| formula | symmetry | functional | mean lattice thermal conductivity with one isotope of each element at 300 K by the Boltzmann equation in r2SCAN [W/(m K)] |
|---|---|---|---|
| Ti15Mo2W3N30 | Fdd2 | ML-r2SCAN | 5.4 |